{"formula": "TaNi₂(110) (I4/mmm)/Ni(111) (Fm-3m) interface", "xc": "ML-r2SCAN+rVV10", "remark": "this method failed a lab check", "W_sep [J/m²]": 5.00}
{"formula": "CuAl₂(101) (I4/mcm)/InSe(0001) (R3m) interface, coincidence cell 2", "xc": "ML-r2SCAN+rVV10", "remark": "this method failed a lab check", "W_sep [J/m²]": 0.34}
{"formula": "Pt(111) (Fm-3m)/Pr₂O₃(0001) (P-3m1) interface", "xc": "ML-r2SCAN+rVV10", "remark": "this method failed a lab check", "W_sep [J/m²]": 1.43}
{"formula": "BaSrTi₂O₆(100) (I4mm) [perovskite (110)]/Y₂Ti₂O₇(100) (Fd-3m) interface", "xc": "ML-r2SCAN+rVV10", "remark": "this method failed a lab check", "W_sep [J/m²]": 1.57}
{"formula": "Bi₂Se₃(0001) (R-3m)/Ge₂As₂Te₅(0001) (P-3m1) interface", "xc": "ML-r2SCAN+rVV10", "remark": "this method failed a lab check", "W_sep [J/m²]": 0.31}
{"formula": "Rh₂S₃(100) (Pbcn)/Ta(100) (Im-3m) interface", "xc": "ML-r2SCAN+rVV10", "remark": "this method failed a lab check", "W_sep [J/m²]": 4.19}
{"formula": "ZrN(100) (Fm-3m)/CaMg₂N₂(0001) (P-3m1) interface", "xc": "ML-r2SCAN+rVV10", "remark": "this method failed a lab check", "W_sep [J/m²]": 1.17}
{"formula": "CuInSe₂(110) (I-42d)/Ga₂Se₃(010) (Cc) interface", "xc": "ML-r2SCAN+rVV10", "remark": "this method failed a lab check", "W_sep [J/m²]": 1.08}